Machine-learning estimates, not calculations

* 3C-SiC, nearest-neighbour configuration of the Si-on-C substitution and substitutional In on the Si site: estimated HSE06 (remark: shallow levels aren't counted) +3/+1 level relative to the VBM 0.27 eV
* monoclinic HfO2, Cr interstitial in the first coordination shell of the O vacancy: ML-predicted HSE06 binding energy associated with v_O(+2) + Cr_i(+1) → v_O–Cr_i(+3) 0.26 eV